A fitted model's guesses for real and hypothetical materials.

crystal  symmetry  method  electron effective mass [m_0]
PbPt2Cr6Hf12Ba6O45  R3m  ML-r²SCAN+U  5.5
Th2CsSb3  P-3m1  ML-r²SCAN+rVV10  0.45